Estimates, from a fitted model

# ML-estimated forbidden gap [eV]; ML-estimated volume per atom [Å³]
RuSi0.3Ge0.7 is 0.20, 13.8
SmBiO₃ is 2.85, 15.7
MgCd₂Hg₂Se₅ is 1.18, 28
NaScS₃ is 2.16, 21
K0.75Tl0.25InTe2 is 1.35, 35
Mn0.06B1.94S2O is 3.30, 18.8
AgCd₂In₀.₉Ga₀.₁Se₄ is 1.21, 28
KRb₂TeF₆ is 4.54, 19.7
Ba₆Ag₀.₆₈Sn₆.₃₂S₁₆ is 1.66, 26
orthorhombic Li₂Cd₀.₉₂Hg₀.₀₈SnS₄ (Pmn2₁) is 2.84, 23
YNi0.99Co0.01Sb is 0.19, 21
Gd0.8Nd1.2O3 is 5.05, 15.4
CdGe₄N₄S₄Zn is 2.83, 17.3
C₉H₆Br₁₂O₃.₅S₀.₅Zn₄ is 4.08, 21
Al₀.₃₄In₀.₆₆N is 2.17, 13.4
Sb₀.₅₅SeBi₀.₄₅I is 1.44, 32
K₃AlP₂S₈ is 3.24, 26
Ca₀.₈₅Cd₀.₁₅CrF₅ is 4.20, 14.1
Ba3In2(NbO4)4 is 3.45, 13.9
Ge₂O₃ is 3.73, 13.9
VCl₀.₀₈O₂F₀.₉₂ is 2.13, 12.9
Cs₄Nb₂Te₁₁ is 1.09, 40
SbO is 2.00, 18.1
CsMgGeHO₄ is 5.34, 15.4